Learned estimates of DFT results for possibly hypothetical materials:

Calculations on interstitial H in CsCu3Te2 (C2/m) with ML-r2SCAN with HSE06 band edges (remark: further charges may be stable) yield a (0/−) acceptor level above the valence band of 0.3 eV.
With ML-DD-RSH-CAM, we obtain for N on S's site in Cu2InGaS4 (I-4) (remark: further charges may be stable) a (0/−) acceptor level above the valence band of 1.5 eV.
Calculations on a Ti_Nb center in LaNbO4 (lanthanum niobate) (No. 15) with ML-r2SCAN with HSE06 band edges (remark: further charges may be stable) yield a (0/−) acceptor level above the valence band of 1.1 eV.
With ML-r2SCAN with HSE06 band edges, we obtain for an O_i center in double perovskite CdO6Sr2W (No. 14) (remark: further charges may be stable) a (0/−) acceptor level above the valence band of 2.6 eV.
With ML-r2SCAN+rVV10 with HSE06 band edges, we obtain for N on S's site in BeIn4As4S (R3m) (remark: further charges may be stable) a (0/−) acceptor level above the valence band of 0.0 eV.
With ML-DD-RSH-CAM, we obtain for a Tl_Te center in AgInTe3Zn (No. 8) (remark: further charges may be stable) a (0/−) acceptor level above the valence band of 0.8 eV.
With ML-DD-RSH-CAM, we obtain for an O_i center in CoAl2O4 (cobalt aluminum oxide) (No. 173) (remark: further charges may be stable) a (0/−) acceptor level above the valence band of 3.6 eV.
Calculations on an Al_Ge center in Ge2OTe (No. 160) with ML-r2SCAN+rVV10 with HSE06 band edges (remark: further charges may be stable) yield a (0/−) acceptor level above the valence band of 0.2 eV.
Calculations on a V_S center in Au2RaS2 (No. 38) with ML-HSE06 (remark: further charges may be stable) yield a (0/−) acceptor level above the valence band of 2.2 eV.
With ML-HSE06, we obtain for a F_i center in BaF7Nb (No. 205) (remark: further charges may be stable) a (0/−) acceptor level above the valence band of 2.6 eV.
Calculations on interstitial N in InAl7N8 (Cm) with ML-HSE06 (remark: further charges may be stable) yield a (0/−) acceptor level above the valence band of 2.7 eV.
Calculations on S vacancy in WMo3S8 (P-6m2) with ML-DD-RSH-CAM (remark: further charges may be stable) yield a (0/−) acceptor level above the valence band of 0.8 eV.
With ML-HSE06, we obtain for a Cu_Si center in ordered CaMgGe0.5Si0.5 (No. 99) (remark: further charges may be stable) a (0/−) acceptor level above the valence band of 0.1 eV.
Calculations on a C_O center in Al2O5Si (No. 58) with ML-HSE06 (remark: further charges may be stable) yield a (0/−) acceptor level above the valence band of 3.6 eV.
Calculations on a Li_Hg center in Cd2HgSSe2 (No. 36) with ML-HSE06 (remark: further charges may be stable) yield a (0/−) acceptor level above the valence band of 0.0 eV.
With ML-HSE06, we obtain for a V_Ca center in orthorhombic dicalcium stannide (remark: further charges may be stable) a (0/−) acceptor level above the valence band of 0.0 eV.
With ML-r2SCAN with HSE06 band edges, we obtain for a Li_Sr center in O9Sr4Ta2 (No. 176) (remark: further charges may be stable) a (0/−) acceptor level above the valence band of 1.4 eV.
With ML-r2SCAN with HSE06 band edges, we obtain for a C_N center in InN (indium(III) nitride) (No. 186) (remark: further charges may be stable) a (0/−) acceptor level above the valence band of 0.6 eV.
With ML-HSE06, we obtain for a Co_Ge center in GeS2 (germanium(IV) sulfide) (No. 43) (remark: further charges may be stable) a (0/−) acceptor level above the valence band of 1.0 eV.
With ML-HSE06, we obtain for a K_Ba center in BaO17Si5Y4 (No. 11) (remark: further charges may be stable) a (0/−) acceptor level above the valence band of 0.7 eV.
Calculations on a Nd_Sb center in K3O4Sb (No. 13) with ML-r2SCAN with HSE06 band edges (remark: further charges may be stable; 4f levels left out) yield a (0/−) acceptor level above the valence band of 1.6 eV.
With ML-r2SCAN with HSE06 band edges, we obtain for a Cr_Si center in BeSiN2 (beryllium silicon nitride) (No. 33) (remark: further charges may be stable) a (0/−) acceptor level above the valence band of 3.8 eV.
With ML-HSE06, we obtain for a Mg_Li center in ordered Na0.5Li0.5YS2 (No. 74) (remark: further charges may be stable) a (0/−) acceptor level above the valence band of 3.1 eV.
With ML-r2SCAN with HSE06 band edges, we obtain for a Sb_Ga center in ordered Al0.3Ga0.7Sb0.3As0.7 (No. 215) (remark: further charges may be stable) a (0/−) acceptor level above the valence band of 1.4 eV.
Calculations on a N_S center in GaS (gallium(II) sulfide) (No. 187) with ML-HSE06 (remark: further charges may be stable) yield a (0/−) acceptor level above the valence band of 0.5 eV.
With ML-HSE06, we obtain for a Ni_Ge center in BaGeS4Si (No. 11) (remark: further charges may be stable) a (0/−) acceptor level above the valence band of 2.1 eV.
Calculations on a Cu_Y center in OPYZn (No. 166) with ML-HSE06 (remark: further charges may be stable) yield a (0/−) acceptor level above the valence band of 0.0 eV.
Calculations on a Si_Sb center in BiO6SbSn (No. 163) with ML-r2SCAN with HSE06 band edges (remark: further charges may be stable) yield a (0/−) acceptor level above the valence band of 0.5 eV.
Calculations on Pt on Y's site in YF3 (P63/m) with ML-r2SCAN with HSE06 band edges (remark: further charges may be stable) yield a (0/−) acceptor level above the valence band of 5.0 eV.
Calculations on an Y_Sr center in Hf3S8Sr2 (No. 12) with ML-r2SCAN with HSE06 band edges (remark: further charges may be stable) yield a (0/−) acceptor level above the valence band of 2.7 eV.
Calculations on Cl on Se's site in GaSe (P-6m2) with ML-HSE06 (remark: further charges may be stable) yield a (0/−) acceptor level above the valence band of 1.3 eV.
With ML-r2SCAN with HSE06 band edges, we obtain for a H_i center in KB3O5 (potassium triborate) (No. 15) (remark: further charges may be stable) a (0/−) acceptor level above the valence band of 4.4 eV.